# Values estimated by a neural network for real and hypothetical materials (not calculations)

## melt-quenched amorphous Si<sub>27.5</sub>Al<sub>8.2</sub>O<sub>57.8</sub>N<sub>6.4</sub>
an ML model of a learned potential results
density: 2.40 g/cm³

## melt-quenched amorphous germanium-silicon-antimony-selenium-sulfur (27 at.% Ge, 9 at.% Si, 6 at.% Sb, 12 at.% Se and 46 at.% S)
an ML model of a learned potential results
density: 3.24 g/cm³

## melt-quenched amorphous Sr<sub>26.2</sub>Si<sub>12.7</sub>Mg<sub>4.8</sub>O<sub>56.3</sub>
an ML model of a learned potential results
density: 3.89 g/cm³

## melt-quenched amorphous gallium-antimony-tellurium-selenium (13 at.% Ga, 54 at.% Sb, 11 at.% Te and 22 at.% Se)
an ML model of a learned potential results
density: 5.71 g/cm³